Learned estimates of DFT results for materials that may not exist (not first-principles results):

- triclinic Sr₁₂Hf₄Ge₆MoAu₁₈ in P1, V_Sr×, under strontium-rich conditions: ML-r2SCAN meta-GGA energy of formation 2.29 eV
- rhombohedral TaNbC₂ in R-3m, V_C×, under carbon-rich conditions: ML-r2SCAN meta-GGA energy of formation 0.26 eV
- Ca2ZnS3 in Cc, neutral S vacancy, S-rich: ML-r2SCAN meta-GGA energy of formation 3.95 eV
- Sr2GeO4 in Pnma, neutral O vacancy, O-rich: ML-r2SCAN meta-GGA energy of formation 4.24 eV
- B10O9N4 in P-62m, neutral N vacancy, N-rich: ML-r2SCAN meta-GGA energy of formation 8.44 eV
- rhombohedral Y₅S₄ in R-3m, V_S×, under sulfur-rich conditions: ML-r2SCAN meta-GGA energy of formation 4.72 eV
- tetragonal NiZn₄ in I4/mmm, V_Ni×, under nickel-rich conditions: ML-r2SCAN meta-GGA energy of formation 0.81 eV
- cubic Pd₃Al₇ in Im-3m, V_Pd×, under palladium-rich conditions: ML-r2SCAN meta-GGA energy of formation 2.85 eV
- hexagonal Sc₄SiC₂S in P-6m2, V_Si×, under silicon-rich conditions: ML-r2SCAN meta-GGA energy of formation 1.30 eV
- hexagonal LaCo₃ in P6₃/mmc, V_Co×, under cobalt-rich conditions: ML-r2SCAN meta-GGA energy of formation 0.61 eV
- ZrPdB in Cmcm, neutral B vacancy, B-rich: ML-r2SCAN meta-GGA energy of formation 2.07 eV
- orthorhombic Rb₂PdRh₂S₄ in Fmmm, V_Pd×, under palladium-rich conditions: ML-r2SCAN+rVV10 energy of formation 1.63 eV